At the ML-r2SCAN level, Hf3Mn2Ga6 [Pmmn, orthorhombic] shows a magnetization M of 0.000 μB/atom. At the ML-r2SCAN level, La2AuS [Cmcm, orthorhombic] shows a smallest eigenvalue of the unscreened plasma frequency tensor of 1.92 eV.